These notes report only estimates from a machine-learned model of what the named methods would give, not calculations or measurements. Some random noise has been added.

Using ML-HSE06, we find that the binding energy (drop in energy from two distant neutral defects to one neutral pair) for Br on the As sublattice adjacent to Cr on the Ga sublattice in zinc-blende GaAs is 0.37 eV.
This section concerns ZnS (F-43m) containing B at a site normally held by Zn and an interstitial Pt atom as nearest neighbours, whose pairing energy (isolated neutral defects minus neutral pair, positive if bound) in ML-HSE06 is about 2.24 eV.
Checked the ML-HSE06 neutral-state binding energy for the C_i defect next to Fe on the C sublattice in diamond and got 2.2 eV.
Here the pair binding energy for the nearest-neighbour pair of one Cr atom in place of a host Zn atom and the V_Se defect in ZnSe (remark: all defects neutral) is given by ML-HSE06 as 0.6 eV.
The ML-HSE06 functional places the binding energy (drop in energy from two distant neutral defects to one neutral pair) for one Cu atom in an interstitial position in the first coordination shell of F on the As sublattice in zinc-blende AlAs at 1.33 eV.
The value we adopt for the ML-HSE06 neutral complex binding energy of the nearest-neighbour configuration of a single Mn atom replacing Te and substitutional Be on the Te site in monolayer MoTe2 is about 0.42 eV.
With ML-HSE06, the pair dissociation energy (energy needed to split the neutral pair into isolated neutral defects) for the nearest-neighbour configuration of a single Cu interstitial and the F_i defect in rutile GeO2 is about 3.4 eV.
The pairwise binding energy obtained with ML-HSE06 for an extra Ta atom on the monolayer and the Sb-on-W substitution side by side in monolayer WS2 (remark: all defects neutral) is 5.3 eV.
Modelling zinc-blende AlAs containing Mg occupying one Al site and Sr on the Al sublattice as nearest neighbours with ML-HSE06, one finds that the binding energy (energy released when two neutral defects form a neutral pair) is 0.27 eV.
